Estimates, from a fitted model

Table. ML-estimated highest Raman-active frequency [cm⁻¹].
BaF₆Rb₂ is 403
GaH₁₂O₃P is 3087
bromine(V) oxide (P2₁/c) is 906
Sb₃Ta₅ is 226
B₃Lu₄N₄ is 1016
Ga3Te2S is 354
MgRu4Sb12 is 265
Cl₆InLiRb₂ is 320
LiSbO2(SO3) is 1131
Ga₃N₄O₁₂Tm is 1353
Br₉CsHg₄ is 246
Ni3Ag14P2S15 is 498
O₁₂Sb₅Y is 809
P4̄2₁m Ba₂CdO₇Si₂ is 973
anhydrous sodium alum is 1300
Cu₂S₃Se is 418
Y2Al3FeB4O15 is 1223
MgNi5As3 is 329
Cd₂O₁₅Sr₅W₂Zr is 838
Ca₃F₂₄In₂Mg₃Sc₂ is 596
LiLuS₂ is 331
Ba₀.₄Sr₀.₆WO₄ is 924
S₉Sr₅WZn is 438
CoCrO₇V is 1002